Surrogate-model predictions

ML-predicted r2SCAN+rVV10 predicts that a film of tetragonal MnAl(201) on δ-Ni₂Si(101) has a work of separation of 3.7 J m⁻².